Learned estimates of DFT results for possibly hypothetical materials (not calculations)

When the interface of InAsSb (Sb content 12.5%) with InAsP (P content 50%), strained to InP (001) is calculated with ML-HSE06 + spin-orbit coupling (remark: this method failed a lab check), the valence band offset ΔE_v (positive if lower in InAs0.5P0.5) is 0.47 eV.

We ran ML-HSE06 + spin-orbit coupling on the interface of In0.25Al0.6875Ga0.0625As with In0.25Ga0.75As0.8125Sb0.1875, strained to In0.4375Ga0.5625P (001) (remark: this method failed a lab check) and found that its valence band offset ΔE_v (positive if lower in In0.25Ga0.75As0.8125Sb0.1875) is -0.68 eV.

When In0.25Al0.75Sb/GaSb on Al0.8125Ga0.1875Sb(001) is calculated with ML-HSE06 + spin-orbit coupling (remark: this method failed a lab check), the valence band offset ΔE_v (positive if lower in GaSb) is -0.31 eV.

When the interface of GaAsSb (Sb content 50%) with GaAs, strained to GaAs (001) is calculated with ML-HSE06 + spin-orbit coupling (remark: this method failed a lab check), the valence band offset ΔE_v (positive if lower in GaAs) is 0.65 eV.

When Al0.0625Ga0.9375As0.625P0.375/GaAs0.8125P0.1875 on GaAs(001) is calculated with ML-HSE06 + spin-orbit coupling (remark: this method failed a lab check), the valence band offset ΔE_v (positive if lower in GaAs0.8125P0.1875) is -0.09 eV.

We ran ML-HSE06 + spin-orbit coupling on Al0.5Ga0.5As/AlAs on InP(001) (remark: this method failed a lab check) and found that its valence band offset ΔE_v (positive if lower in AlAs) is 0.30 eV.

When the interface of In0.75Ga0.25As0.8125P0.1875 with GaAs, strained to In0.5Al0.5As (001) is calculated with ML-HSE06 + spin-orbit coupling (remark: this method failed a lab check), the valence band offset ΔE_v (positive if lower in GaAs) is -0.17 eV.

We ran ML-HSE06 + spin-orbit coupling on the interface of In0.0625Al0.0625Ga0.875P with InAsP (P content 56.25%), strained to Al0.5625Ga0.4375P (001) (remark: this method failed a lab check) and found that its valence band offset ΔE_v (positive if lower in InAs0.4375P0.5625) is -0.71 eV.